Estimated by a model fitted to DFT

formula, method, remark, ideal work of separation [J m⁻²]
LaMg (100) on ScB2 (10-11), estimated r2SCAN+rVV10, -, 2.1
Fm-3m NdSb(100) on P6/mmm La10Si8O3(10-10), estimated r2SCAN+rVV10, -, 1.2
Al (111) on Sn (110), estimated r2SCAN+rVV10, -, 1.3
Im-3m Ta(100) on I-42m NiSi3P4(100), estimated r2SCAN+rVV10, this method failed a lab check: work of separation, 4.1
Fm-3m Rh2P(111) on I4/mmm In(101), estimated r2SCAN+rVV10, -, 2.2
SnO (001) on LaOF (100), estimated r2SCAN+rVV10, -, 0.4
VNi3 (112) on FeRh (110), estimated r2SCAN+rVV10, -, 4.6
BaSrTi2O6 (110) [perovskite (100)] on CuScO2 (11-20), estimated r2SCAN+rVV10, -, 1.6